Estimates for ideal, clean interfaces

ML-predicted r2SCAN+rVV10 gives cubic LaRu2(111) with a Fe2P-type Pd2Si(0001) overlayer a work of interfacial separation of 2.78 J/m^2.